Surrogate-model predictions

ML-predicted r2SCAN+rVV10 gives P63/mmc Ta2GaC(0001) on Fm-3m YH2(110) a work of separation of 2.07 J/m².
ML-predicted r2SCAN+rVV10 predicts that P42/mnm IrO2(110) on Pm-3m ScPd3(100) has a work of separation of 3.82 J/m².
ML-predicted r2SCAN+rVV10 gives Fm-3m Ir(100) grown on Fm-3m LiBr(100) (remark: this method failed a lab check: work of separation) a work of separation of 0.68 J/m².
ML-predicted r2SCAN+rVV10 predicts that P-3m1 TiS₂(0001) grown on R-3m CuInO₂(01-12) has a work of separation of 0.72 J/m².
ML-predicted r2SCAN+rVV10 predicts that Pm-3m LuPd(110) grown on Pm-3m YZn(110) has a work of separation of 2.72 J/m².
ML-predicted r2SCAN+rVV10 gives Sr(001) on YAlO3(001) (orthorhombic perovskite structure) (remark: this method failed a lab check: a work of adhesion's change between two substrates) a work of separation of 0.86 J/m².
ML-predicted r2SCAN+rVV10 predicts that P-3m1 Ag₂F(10-10) grown on Cmcm ZrSi₂(010) has a work of separation of 2.87 J/m².
ML-predicted r2SCAN+rVV10 gives Pm-3m HfIr₃(110) grown on Fm-3m Au(100) a work of separation of 3.73 J/m².
ML-predicted r2SCAN+rVV10 gives P212121 BaSiO3(001) on Pnma GeS(100) a work of separation of 0.52 J/m².
ML-predicted r2SCAN+rVV10 gives Pm-3m MgPd(111) grown on Cmce Ga(100) a work of separation of 2.78 J/m².
ML-predicted r2SCAN+rVV10 gives Pm-3m PrCd(100) grown on P-3m1 Ag₂F(10-10) a work of separation of 3.17 J/m².
ML-predicted r2SCAN+rVV10 gives C222₁ Y₃TaO₇(110) grown on F-43m BeSe(111)A a work of separation of 1.89 J/m².
ML-predicted r2SCAN+rVV10 predicts that Fm-3m Cu(110) grown on Fm-3m Pd(110) has a work of separation of 3.6 J/m².
ML-predicted r2SCAN+rVV10 predicts that P6₃/mmc TaS₂(0001) grown on P6₃/mmc K₃P(10-10) (remark: this method failed a lab check: work of separation) has a work of separation of 0.92 J/m².
ML-predicted r2SCAN+rVV10 gives Fm-3m TaN(100) grown on Pm-3m FeNi₃(100) a work of separation of 3.46 J/m².
ML-predicted r2SCAN+rVV10 predicts that F-43m BP(110) on Pa-3 PtP2(110) has a work of separation of 2.56 J/m².
ML-predicted r2SCAN+rVV10 predicts that Fm-3m LaN(100) grown on P-1 CaGe₂O₅(010) has a work of separation of 0.68 J/m².
ML-predicted r2SCAN+rVV10 predicts that P6₃/mcm Ta₅N₆(10-10) grown on P-6m2 WC(10-10) has a work of separation of 4.13 J/m².
ML-predicted r2SCAN+rVV10 predicts that P6₃/mmc Ti(0001) grown on P4/mmm TaRu(101) has a work of separation of 4.67 J/m².
ML-predicted r2SCAN+rVV10 gives F-43m SiC(100) on F-43m TaRuSb(100) a work of separation of 4.45 J/m².
ML-predicted r2SCAN+rVV10 predicts that I4/mmm Pt₂Si(101) grown on P6₃/mmc Ta₂GaC(0001) has a work of separation of 4.18 J/m².
ML-predicted r2SCAN+rVV10 predicts that I-42m V₃S(110) grown on P6/mmm SrPd₅(0001) has a work of separation of 3.44 J/m².
ML-predicted r2SCAN+rVV10 predicts that I4/m Nb₄N₅(001) grown on P4/nmm ZrSiS(001) has a work of separation of 1.24 J/m².
ML-predicted r2SCAN+rVV10 predicts that I4/mcm Pt₃Ge(101) grown on Fm-3m PbTe(100) (remark: this method failed a lab check: work of separation) has a work of separation of 1.37 J/m².
ML-predicted r2SCAN+rVV10 predicts that Fm-3m Ac(100) grown on P6₃/mmc Hf(0001) has a work of separation of 2.31 J/m².
ML-predicted r2SCAN+rVV10 gives Fm-3m Pd(110) on Pm-3m CuAu3(111) a work of separation of 2.95 J/m².
ML-predicted r2SCAN+rVV10 gives Cmcm ZrSi(001) on P-31m BaSb2O6(10-11) (remark: this method failed a lab check: work of separation) a work of separation of 2.46 J/m².
ML-predicted r2SCAN+rVV10 predicts that Cu₃Au(111) on a 4H-structured SiC(10−10) substrate (remark: this method failed its lab check) has a work of separation of 2.63 J/m².
ML-predicted r2SCAN+rVV10 predicts that Ce(001) on a SnO2-terminated BaSnO₃(001) substrate (remark: this method failed a lab check: a work of adhesion's change between two substrates) has a work of separation of 2.97 J/m².
ML-predicted r2SCAN+rVV10 gives P-3m1 Pr₂O₂S(0001) grown on P-3m1 SrZn₂P₂(0001) a work of separation of 1.53 J/m².
ML-predicted r2SCAN+rVV10 gives Pt(111) on a TaN-terminated tungsten carbide-structured TaN(10−11) substrate (remark: this method has passed no lab check, and failed one on pairs that react) a work of separation of 3.7 J/m².
ML-predicted r2SCAN+rVV10 predicts that Cmcm YSi(010) grown on Fm-3m Co(111) has a work of separation of 2.45 J/m².